Machine-learning estimates, not calculations

[ML-estimated r2SCAN+rVV10] I41/amd Mo2N(101) on I41/amd YSi2(103): separation work = 4.03 J m⁻²